* Hf4CaSb2As3 (space group No. 65): ML-r2SCAN rigidity modulus 53 GPa
* Ca(IO3)2 (space group C2/c): ML-r2SCAN rigidity modulus 17 GPa